A fitted model's guesses for real and hypothetical materials

When BaS(100) [Fm-3m] covered by Nb3Pt(100) [Pm-3n] is calculated with ML-r2SCAN+rVV10 (remark: this method failed a lab check), the work per unit area to separate the interface into two free surfaces is 1.4 J/m².

When InPO4(011) [Cmcm] covered by TlInS2(0001) [P6_3/mmc] is calculated with ML-r2SCAN+rVV10 (remark: this method failed a lab check), the work per unit area to separate the interface into two free surfaces is 0.5 J/m².

When Xe(100) [Fm-3m] covered by NbRuSb(100) [F-43m] is calculated with ML-r2SCAN+rVV10 (remark: this method failed a lab check), the work per unit area to separate the interface into two free surfaces is 0.3 J/m².

We ran ML-r2SCAN+rVV10 on C(100) [Fd-3m] covered by BP(110) [F-43m] (remark: this method failed a lab check) and found that its work per unit area to separate the interface into two free surfaces is 4.2 J/m².

When Fm-3m Ag(111) on Fm-3m TiC(100) is calculated with ML-r2SCAN+rVV10 (remark: this method failed a lab check), the work per unit area to separate the interface into two free surfaces is 1.7 J/m².

When Cu3NbS4(110) [P-43m] covered by W2C(010) [Pbcn] is calculated with ML-r2SCAN+rVV10 (remark: this method failed a lab check), the work per unit area to separate the interface into two free surfaces is 2.3 J/m².

When Fd-3m LaPt2(110) on R-3c LaAlO3(10-14) is calculated with ML-r2SCAN+rVV10 (remark: this method failed a lab check), the work per unit area to separate the interface into two free surfaces is 1.8 J/m².

When Cu2ZnGeSe4(001) [I-42m] covered by Cu2S(102) [P4_32_12] is calculated with ML-r2SCAN+rVV10 (remark: this method failed a lab check), the work per unit area to separate the interface into two free surfaces is 0.7 J/m².

We ran ML-r2SCAN+rVV10 on SiC(110) [F-43m] covered by ZrGeTe4(010) [Cmc2_1] (remark: this method failed a lab check) and found that its work per unit area to separate the interface into two free surfaces is 0.7 J/m².

When InSe(0001) [P6_3/mmc] covered by BaF2(110) [Fm-3m] is calculated with ML-r2SCAN+rVV10 (remark: this method failed a lab check), the work per unit area to separate the interface into two free surfaces is 0.2 J/m².

We ran ML-r2SCAN+rVV10 on P42/mnm RuO2(100) on Cc Cu2GeSe3(010) (remark: this method failed a lab check) and found that its work per unit area to separate the interface into two free surfaces is 1.1 J/m².

When CrSi2(10-10) [P6_222] covered by Pt(100) [Fm-3m] is calculated with ML-r2SCAN+rVV10 (remark: this method failed a lab check), the work per unit area to separate the interface into two free surfaces is 5.1 J/m².

When SiB3(100) [Imma] covered by Ca3SiO(110) [Pnma] is calculated with ML-r2SCAN+rVV10 (remark: this method failed a lab check), the work per unit area to separate the interface into two free surfaces is 2.5 J/m².

We ran ML-r2SCAN+rVV10 on Be(10-10) [P6_3/mmc] covered by YB2(11-20) [P6/mmm] (remark: this method failed a lab check) and found that its work per unit area to separate the interface into two free surfaces is 2.7 J/m².

We ran ML-r2SCAN+rVV10 on LaBO3(101) [Pnma] covered by Bi2O2Se(101) [I4/mmm] (remark: this method failed a lab check) and found that its work per unit area to separate the interface into two free surfaces is 0.9 J/m².

We ran ML-r2SCAN+rVV10 on Sb2S3(100) [Pnma] covered by ThNi2(10-11) [P6/mmm] (remark: this method failed a lab check) and found that its work per unit area to separate the interface into two free surfaces is 2.2 J/m².